RbInO2 (rubidium indium oxide) [#166], (10-17) surface plane
functional: ML-r²SCAN+rVV10
surface energy: 0.75 J/m2

Sn(SeO3)2 (tin(IV) selenite) [#14], F_O, at the chemical potential limit most favorable to the defect
functional: ML-r²SCAN with HSE06 band edges
remark: further charges may be stable
formation energy with Fermi level in mid gap: 0.81 eV

Cs3K3NbVO8 [P2/c]
functional: ML-HSE06+D3
formation energy: -2.21 eV/atom

Sc2NbN2 (scandium niobium nitride) [#164]
functional: ML-r2SCAN
resistivity at 300 K: 30.8 μΩ cm